Output of a DFT surrogate for materials that may not exist (not first-principles results)

V5Si3 on CdZnTe2(001)
functional: ML-r2SCAN with HSE06 band edges
remark: this method failed a lab check
Schottky barrier Φn: 0.78 eV

WRh3 on GaN(10-10)
functional: ML-r2SCAN with HSE06 band edges
remark: this method failed a lab check
Schottky barrier Φn: 1.29 eV

Ta₅B₆/AlN(0001)
functional: ML-r2SCAN with HSE06 band edges
remark: this method failed a lab check
Schottky barrier Φn: 2.76 eV

HfSi2 on ZnO(000-1)
functional: ML-r2SCAN with HSE06 band edges
remark: this method failed a lab check
Schottky barrier Φn: 0.19 eV